Estimates for ideal, clean interfaces

Ni₃B(011)/TbZn(100) | ML-predicted r²SCAN+rVV10 | work of separation per unit area 4.13 J m-2